Properties predicted by machine learning for known or invented materials.

Crystal	Symmetry	System	Theory	Remark	Result
a-ZrO2 with an IrSb overlayer	-	-	ML-DFT (r2SCAN)	a learned potential made the glass	rigid work of separation 0.15 J/m2
TaVGa2Fe6B2	I-42m	-	ML-OFR2	-	predicted energy gap 0.00 eV
FeMgPt2	P4/mmm	-	ML-DFT (r2SCAN)	-	Drude plasma energy ħΩ_p 5.25 eV
F8K2Np	I4/mmm	at 300 K	ML-DFT (r2SCAN)	-	isotopically pure κ_ph 0.91 W m⁻¹ K⁻¹
B4Nb3V3	Amm2	(001) surface plane	ML-DFT (PBEsol)	-	workfunction 3.90 eV
Sn(SeO3)2	P21/c	N on O's site	ML-hybrid DFT (HSE06)	further charges may be stable	ε(1+/0) − E_v 1.58 eV
As4B7Hg3P9	P-1	-	ML-DFT (r2SCAN)	-	effective hole mass 0.46 m₀
AlAuGaSc	Pmmm	-	ML-DFT (r2SCAN)	-	bulk modulus 105 GPa